Task: estimate the ML-r²SCAN result for Be/Fe site exchange in Fe$_{3}$Be$_{2}$Ge (space group P6$_{3}$/mmc, hexagonal) (charge: 0).
Answer: formation energy of a close antisite pair 0.4 eV

Task: estimate the ML-r2SCAN+rVV10 result for Zn and S on each other's sites in Zn3Cd2Se2S3 (space group Ama2) (charge: 0).
Answer: formation energy of a close antisite pair 4.5 eV

Task: estimate the ML-r²SCAN result for Ca/Ir site exchange in orthorhombic perovskite CaIrO$_{3}$ (charge: 0).
Answer: formation energy of a close antisite pair 2.3 eV

Task: estimate the ML-r²SCAN result for Ga/Nb site exchange in Nb$_{5}$Ga$_{3}$ (space group I4/mcm, tetragonal) (charge: 0).
Answer: formation energy of a close antisite pair 2.2 eV

Task: estimate the ML-r²SCAN result for Nb/Ni site exchange in Ba$_{3}$NiNb$_{2}$O$_{9}$ (space group C2/c, monoclinic) (charge: 0).
Answer: formation energy of a close antisite pair 1.4 eV

Q: What does ML-r²SCAN give for Cd/Cu site exchange in Cu$_{2}$CdSnS$_{4}$ (space group Pmn2$_{1}$, orthorhombic) (charge: 0)?
A: The formation energy of a close antisite pair is 0.3 eV.

Q: What does ML-r²SCAN give for V/Zn site exchange in BaZnV₂O₇ (barium zinc pyrovanadate) (space group Ama2, No. 40) (charge: 0)?
A: The formation energy of a close antisite pair is 2.6 eV.

Q: What does ML-r²SCAN give for Ga and Mn on each other's sites in Mn2ZnGa2 (space group C2/m) (charge: 0)?
A: The formation energy of a close antisite pair is 0.6 eV.

Task: estimate the ML-r²SCAN result for Li/Al site exchange in Li$_{5}$Al$_{3}$Ga$_{2}$Se$_{10}$ (space group P2, monoclinic) (charge: 0).
Answer: formation energy of a close antisite pair 1.1 eV

Task: estimate the ML-r²SCAN result for Hg/Gd site exchange in Gd$_{5}$Mg$_{2}$Hg$_{3}$ (space group C2/m, monoclinic) (charge: 0).
Answer: formation energy of a close antisite pair 1.2 eV

Q: What does ML-r²SCAN give for Ge and Rh on each other's sites in Mn15Ga2Ge3Ir8Rh12 (space group Cc) (charge: 0)?
A: The formation energy of a close antisite pair is 0.5 eV.

Q: What does ML-r2SCAN+rVV10 give for Po/In site exchange in RbInPo$_{2}$ (space group Cm, monoclinic) (charge: 0)?
A: The formation energy of a close antisite pair is 2.0 eV.

Q: What does ML-r²SCAN give for H/C site exchange in C$_{2}$H$_{6}$O$_{6}$Sr (space group P2$_{1}$2$_{1}$2$_{1}$, orthorhombic) (charge: 0)?
A: The formation energy of a close antisite pair is 1.6 eV.

Q: What does ML-r²SCAN give for H/Bi site exchange in HBiCr$_{4}$O$_{14}$ (space group I4, tetragonal) (charge: 0)?
A: The formation energy of a close antisite pair is 1.7 eV.

Q: What does ML-r²SCAN give for B/Rh site exchange in B$_{3}$RhN (space group Pm$\bar{3}$m, cubic) (charge: 0)?
A: The formation energy of a close antisite pair is 2.6 eV.

Q: What does ML-r²SCAN give for Rh/Ba site exchange in BaRh$_{3}$Ge$_{2}$ (space group P6/mmm, hexagonal) (charge: 0)?
A: The formation energy of a close antisite pair is 5.0 eV.

Q: What does ML-r²SCAN give for Hf/Ru site exchange in Ru$_{2}$Hf$_{3}$ (space group Pbcn, orthorhombic) (charge: 0)?
A: The formation energy of a close antisite pair is 2.9 eV.

Q: What does ML-r²SCAN give for Te/Zn site exchange in ZnTe (space group F$\bar{4}$3m, cubic) (charge: 0)?
A: The formation energy of a close antisite pair is 5.9 eV.

Task: estimate the ML-r²SCAN result for O/S site exchange in La$_{2}$O$_{2}$S (space group Pnnm, orthorhombic) (charge: 0).
Answer: formation energy of a close antisite pair 3.2 eV

Task: estimate the ML-r²SCAN result for Ag/Sb site exchange in Sr$_{4}$SbAg (space group F$\bar{4}$3m, cubic) (charge: 0).
Answer: formation energy of a close antisite pair 0.9 eV

Q: What does ML-r²SCAN give for N/C site exchange in N$_{2}$CGa$_{3}$ (space group P4/mmm, tetragonal) (charge: 0)?
A: The formation energy of a close antisite pair is -0.2 eV.

Q: What does ML-r2SCAN+rVV10 give for U/Mo site exchange in U$_{21}$AgSn$_{37}$Bi$_{3}$Mo$_{7}$ (space group Imm2, orthorhombic) (charge: 0)?
A: The formation energy of a close antisite pair is 1.1 eV.

Task: estimate the ML-r2SCAN+rVV10 result for Te and La on each other's sites in KLaTh2Te4 (space group R-3m) (charge: 0).
Answer: formation energy of a close antisite pair 4.2 eV

Task: estimate the ML-r²SCAN result for W and Zr on each other's sites in ZrW2O8 (space group P213) (charge: 0).
Answer: formation energy of a close antisite pair 2.8 eV